Estimates, from a fitted model

# ML-estimated enthalpy of formation ΔH_f [eV/atom]; ML-estimated average atomic volume [Å³ per atom]
tetragonal protactinium tetraiodide (PaI4) (I4_1/amd): -1.15 39.7
AlO4Pa: -3.71 12.23
diuranium trioxide (U2O3): -3.39 14.75
Th0.85Ti2.15O6: -3.52 12.26
ThZr2S6: -1.91 23.1
AcIO: -3.09 27.3
Na4U2GeO10: -2.70 13.98
thorium diboride (ThB2): -0.72 13.62
UH4NO4: -1.58 10.88
Pu31Ir20: -0.61 21.9
SnPuO3: -2.74 14.65
AmTe2: -1.28 29.5
strontium plutonate (SrPuO3): -3.45 15.48
ThNi4: -0.38 14.48
CdU2: 0.04 23.1
Al2Pu3Ti6Ru6: -0.52 17.17
ThPo: -1.06 29.6
Eu0.4Sr0.6Po: -1.70 39.1
AcSnBr5: -1.71 32.9
AmTi3Be36: -0.17 9.36
UWO6: -2.66 16.19
CeU4V4GeO26: -2.82 15.40